Machine-learning estimates, not calculations

crystal & symmetry & case & method & remark & result \\
\hline
wurtzite ZnO & - & Nb substituting for Zn paired with a Cu_i interstitial & ML-predicted HSE06 & - & binding energy (positive if they attract) (Fermi level at mid-gap) -1.09 eV \\
SiC & F-43m & As migration by the interstitial mechanism, 3C, charge -1 & estimated HSE06 & - & long-range migration barrier 1.8 eV \\
bixbyite In2O3 & Ia-3 & Sn_In substitutional defect adjacent to Ca occupying one In site & surrogate HSE06 & - & binding energy (positive if they attract) (Fermi level at the host's own trapped hole's level) -0.02 eV \\
quartz-type GeO2 & - & Ag on Ge's site next to Se on O's site & ML-predicted HSE06 & shallow levels aren't counted & ε(+1/0) above the valence band maximum 2.23 eV \\
ZnTe & F-43m & Mo migration by the interstitial mechanism, zinc-blende, charge +2 & ML-estimated r2SCAN & - & migration enthalpy 1.03 eV \\
α-Al2O3 & - & nearest-neighbor pair of Zn replacing an Al atom and Mn substituting for Al & estimated HSE06 & - & reaction energy gain for Mn_Al(-2) + Zn_Al(-1) → Mn_Al–Zn_Al(-3) -0.79 eV \\
fluorite CaF2 & - & one Zr atom in place of a host Ca atom directly beside S on the F sublattice & ML-estimated HSE06 & - & energy gain upon S_F(-1) + Zr_Ca(+1) → S_F–Zr_Ca(0) 1.42 eV \\
HfZrO4 & Pc & complex of C substituting for O and interstitial N, an ordered alloy & ML-HSE06 & - & binding energy (Fermi level at mid-gap) 3.05 eV \\
monoclinic ZrO2 & - & nearest-neighbor pair of a F_i interstitial and a W_Zr substitution & surrogate HSE06 & - & fixed-charge binding energy for W_Zr(0) + F_i(-1) → W_Zr–F_i(-1) 0.09 eV \\
bulk hexagonal BN & - & vacancy of B next to interstitial F & ML-estimated HSE06 & shallow levels aren't counted & transition level above valence band (0/-1) 2.36 eV \\
SiO2 & P3221 & interstitial Cr diffusion, α-quartz, charge +1 & ML-predicted r2SCAN & - & hopping barrier for long-range diffusion 0.36 eV \\
α-GaN & - & complex of a Hf atom occupying a Ga site and an extra, interstitial F atom & ML-estimated HSE06 & - & binding energy of the complex formed via Hf_Ga(+1) + F_i(0) → Hf_Ga–F_i(+1) 0.58 eV \\